Machine-learning estimates, not calculations

compound; functional; work of separation per unit area [J/m²]
film of P4/mmm BaNb4O6 (001) on Pm-3m VTc (110); ML-estimated r2SCAN+rVV10; 2